Estimates from a network trained on simulations for real and hypothetical materials (not calculations)

[ML-r2SCAN+SOC] Na2 S1 Se2 Zr1 (space group C2/m, No. 12): spin-splitting strength α in the conduction band = 0.0000 eV Å
[ML-DFT (r2SCAN)] Th7Mg2Pt12Au (space group P63mc): atomization energy per atom = 6.49 eV per atom